According to ML-r2SCAN shifted to the HSE06 gap, Sc2PtO5 (I41/amd) has a n(E ⊥ c) at 589 nm of 2.34.

According to ML-r2SCAN shifted to the HSE06 gap, TlRaClF6 (P312) has a n(E ⊥ c) at 589 nm of 1.61.

According to ML-r2SCAN shifted to the HSE06 gap, palmierite-type tribasic barium phosphate has a n(E ⊥ c) at 589 nm of 1.76.

According to ML-r2SCAN+rVV10 shifted to the HSE06 gap, SrCaTe4 (P4/nbm) has a n(E ⊥ c) at 589 nm of 4.41.

At the ML-r2SCAN shifted to the HSE06 gap level, chalcopyrite BeGeN2 shows a n(E ⊥ c) at 589 nm of 2.21.

At the ML-r2SCAN+rVV10 shifted to the HSE06 gap level, SrGa2Te4 (I422, tetragonal) shows a n(E ⊥ c) at 589 nm of 3.20.

According to ML-r2SCAN+rVV10 shifted to the HSE06 gap, Rb4SeS (P4/mmm, tetragonal) has a n(E ⊥ c) at 589 nm of 1.86.

According to ML-r2SCAN shifted to the HSE06 gap with spin–orbit coupling, Ag2Ir2O2SeS (P-4m2) has a n(E ⊥ c) at 589 nm of 3.77.

According to ML-r2SCAN shifted to the HSE06 gap, MgThN2 (I41/amd, tetragonal) has a n(E ⊥ c) at 589 nm of 2.74.

At the ML-r2SCAN+U shifted to the HSE06 gap level, MgNiTi3O8 (R-3m, rhombohedral) shows a n(E ⊥ c) at 589 nm of 2.22.

According to ML-r2SCAN shifted to the HSE06 gap, ZnHfN2 (I-42d, tetragonal) has a n(E ⊥ c) at 589 nm of 2.54.

At the ML-r2SCAN+U shifted to the HSE06 gap level, IMnNa2O6 (R3, rhombohedral) shows a n(E ⊥ c) at 589 nm of 2.06.

According to ML-r2SCAN+rVV10 shifted to the HSE06 gap, SrIn2C2 (R-3m) has a n(E ⊥ c) at 589 nm of 3.72.

According to ML-r2SCAN+rVV10 shifted to the HSE06 gap, Rb2NaTaSe4 (I-42m) has a n(E ⊥ c) at 589 nm of 2.31.

At the ML-r2SCAN+rVV10 shifted to the HSE06 gap level, KNpBr6 (R-3) shows a n(E ⊥ c) at 589 nm of 2.23.

At the ML-r2SCAN+rVV10 shifted to the HSE06 gap level, CsK4RbNaAt5Se (P63, hexagonal) shows a n(E ⊥ c) at 589 nm of 1.91.

According to ML-r2SCAN shifted to the HSE06 gap, BaBiS2F (P4/nmm, tetragonal) has a n(E ⊥ c) at 589 nm of 3.98.

According to ML-r2SCAN shifted to the HSE06 gap, Cs3CdH5 (I4/mcm) has a n(E ⊥ c) at 589 nm of 1.81.

At the ML-r2SCAN+rVV10 shifted to the HSE06 gap level, KLaTe2 (I4/mcm, tetragonal) shows a n(E ⊥ c) at 589 nm of 2.92.

According to ML-r2SCAN shifted to the HSE06 gap, Sc6SeO12 (R-3) has a n(E ⊥ c) at 589 nm of 2.08.

At the ML-r2SCAN+U shifted to the HSE06 gap level, CaHgLa(PO4)3 (R3c, rhombohedral) shows a n(E ⊥ c) at 589 nm of 1.85.

According to ML-r2SCAN+rVV10 shifted to the HSE06 gap, YHCl2 (P63/mmc, hexagonal) has a n(E ⊥ c) at 589 nm of 2.01.

At the ML-r2SCAN shifted to the HSE06 gap level, Sr6As3H2I (P-3m1, trigonal) shows a n(E ⊥ c) at 589 nm of 2.86.

According to ML-r2SCAN shifted to the HSE06 gap, Sr3YRhO6 (R-3c, rhombohedral) has a n(E ⊥ c) at 589 nm of 2.03.